Approximate values: calculated results with some random noise added.

As for Pbcn FeAl3Si2(110) on P4mm PbTiO3(100) (remark: this method failed a lab check: a barrier's change between two metals on one substrate), the hole barrier with approximate r2SCAN+rVV10 with HSE06 band edges comes out at about 2.46 eV.
With approximate r2SCAN+rVV10 with HSE06 band edges, the hole barrier for a Pt₃Te₄(0001) contact on InN(10-10) (remark: this method failed a lab check: a barrier's change between two metals on one substrate) is about 0.98 eV.
As for YNi₅/AlN(0001) (remark: this method failed its lab check), the hole barrier with approximate r2SCAN with HSE06 band edges comes out at about 3.05 eV.
Density functional theory with approximate r2SCAN+rVV10 with HSE06 band edges puts the hole barrier for ML PdSe₂ contacted by ZrSiS (remark: this method failed a lab check: a barrier's change between two contacts, against spectra) at 1.2 eV.
Q: What is the approximate r2SCAN+rVV10 with HSE06 band edges hole barrier for a Fe(111) contact on BaTe(100) (remark: this method failed a lab check: a barrier's change between two metals on one substrate)? A: about 1.72 eV.
Checked the approximate r2SCAN with HSE06 band edges hole barrier for Hf3Si2 on Si(111), with segregated Se (remark: this method failed its lab check) and got 0.42 eV.
Turning to the HfO₂/Os₃Al interface (remark: a learned potential made the glass; doubtful), the approximate r2SCAN with HSE06 band edges hole barrier amounts to 3.65 eV.
Turning to Pt₃Sn/AlSb(110) (remark: this method failed its lab check), the approximate r2SCAN with HSE06 band edges hole barrier amounts to about 0.65 eV.
Using approximate r2SCAN with HSE06 band edges, we find that the hole barrier for NbAu₂/In₂AsP(001) (remark: this method failed its lab check) is about 0.50 eV.
Approximate r2SCAN with HSE06 band edges | the HfO₂/Tl₃La interface (remark: a learned potential made the glass; doubtful) | hole barrier | about 4.83 eV
As for Hf₀.₆Al₀.₄O₁.₈ on ML MoTe₂ (remark: a learned potential made the glass; this method failed its lab check), the hole barrier with approximate r2SCAN with hybrid band edges comes out at 3.30 eV.
The hole barrier for Fm-3m Rh2P(110) on P63mc AlN(11-20) (remark: this method failed a lab check: a barrier's change between two metals on one substrate), according to approximate r2SCAN+rVV10 with HSE06 band edges, is 1.8 eV.
Approximate r2SCAN+rVV10 with HSE06 band edges hole barrier for an Ag₃Sn(100) contact on RbMnF₃(111) (remark: this method failed a lab check: a barrier's change between two metals on one substrate): about 2.37 eV.
In the case of an Au(111) contact on rhombohedral GeTe(11-20) (remark: this method failed a lab check: a barrier's change between two metals on one substrate), the hole barrier from approximate r2SCAN+rVV10 with HSE06 band edges is about 0.48 eV.
When a CoGa(110) contact on La₂SiO₅(100) (remark: this method failed a lab check: a barrier's change between two metals on one substrate) is treated with approximate r2SCAN+rVV10 with HSE06 band edges, the hole barrier is 3.2 eV.
